Note: every value here is a machine-learned estimate of the named method's result; none was calculated or measured. Some random noise has been added.

Note that the estimated r2SCAN segregation energy per dopant atom for the ZrGe/SiGe(001) interface with C at an interstitial site (remark: an idealized interface) is -2.6 eV.
Our estimated r2SCAN estimate of the segregation energy (energy change on moving the dopant from inside the semiconductor to its most stable interface site) for the Ga_Si substitutional defect located at the Si(001)/amorphous Ga2O3 boundary (remark: an idealized interface; a learned potential made the glass) is 0.2 eV.
For the ZrSi2/Si(110) interface with interstitial N (remark: an idealized interface), the energy of segregation (dopant at the optimal interface site minus dopant in the semiconductor) expected from estimated r2SCAN is -2.1 eV.
In the estimated r2SCAN description of C at an interstitial site where RhSi meets Ge(110) (remark: an idealized interface), the segregation energy is -1.7 eV.
For the vanadium interstitial at the buried interface of amorphous ErLaO3-covered Si(001) (remark: an idealized interface; a learned potential made the glass), estimated r2SCAN gives the best-site segregation energy as -5.3 eV.
Here the best-site segregation energy (interface minus semiconductor interior) for an interface between NbIr and Si(001) containing the C_Si substitutional defect (remark: an idealized interface) is given by estimated r2SCAN as -1.62 eV.
The estimated r2SCAN functional places the segregation energy (best interface site versus semiconductor bulk, negative values favour pile-up) for a single N interstitial at the interface of SiGe(110) with an overlayer of Tm (hcp) (remark: an idealized interface) at -3.2 eV.
Evaluating the segregation energy per dopant atom for an interface between Sn and Ge(001) containing interstitial Fe (remark: an idealized interface) with estimated r2SCAN gives about -2.0 eV.
Estimated r2SCAN | interstitial Cr sitting between the amorphous Al0.6Ti0.4O1.7 film and the Si(001) surface (remark: an idealized interface; a learned potential made the glass) | best-site segregation energy (interface minus semiconductor interior) | 0.1 eV
According to estimated r2SCAN, the segregation energy (energy change on moving the dopant from inside the semiconductor to its most stable interface site) for Cl at an interstitial site located at the Si(001)/V3Ir boundary (remark: an idealized interface) equals about -3.5 eV.
For the segregation energy per atom (most stable interface position minus a position inside the semiconductor) for one Sb atom in place of a host Si atom at the junction of HfRh and Si(111) (remark: an idealized interface), the estimated r2SCAN value is -0.9 eV.
In this work, the interfacial segregation energy for Mo at an interstitial site placed at the V3Sn (relaxed from COD 1540204)-on-Si(111) interface (remark: an idealized interface) at the estimated r2SCAN level is -2.2 eV.
Modelling an interstitial Co atom at an interface site in the NiGe/Si(111) stack (remark: an idealized interface) with estimated r2SCAN, one finds that the interface segregation energy is -1.9 eV.
Using estimated r2SCAN, we find that the solute segregation energy (energy with the dopant at its preferred interface site less that with it in the semiconductor) for the amorphous ZrO1.71N0.19/SiGe3(001) heterointerface hosting C on the Si sublattice (remark: an idealized interface; a learned potential made the glass) is about -0.6 eV.
The estimated r2SCAN result for the best-site segregation energy (interface minus semiconductor interior) of Se on the Si sublattice at the boundary between Si(001) and a film of Ti2Cu3 (relaxed from COD 1525232) (remark: an idealized interface) is about -2.3 eV.
The best-site segregation energy (interface minus semiconductor interior) for Se at a site normally held by Si at the NiSi/SiGe(001) interface (remark: an idealized interface), according to estimated r2SCAN, is about -2.4 eV.
